# Output of a DFT surrogate for real and hypothetical materials (not simulated directly)

Calculations on amorphous As61Ge31Te8 with ML-r2SCAN+rVV10 (remark: a learned potential made the glass) yield a mass density of 5.1 g cm⁻³.

With ML-r2SCAN+rVV10, we obtain for Cs2RbBaSb2AtPb (P21/c) an elastic shear modulus of 6 GPa.

With ML-r2SCAN, we obtain for a stack with a mixed oxide of magnesium (75%) and phosphorus (25%) between amorphous SiO2 and amorphous HfO2 (remark: a learned potential made the glass; this method failed a lab check; the HfO2 is largely crystalline) a Vth shift of -0.31 V.

Calculations on Nb_Ta in Dy2 S9 Sr1 Ta2 (P1) with ML-HSE06 (remark: further charges may be stable; 4f levels left out) yield a (-1/0) thermodynamic transition level above the valence band edge of 1.7 eV.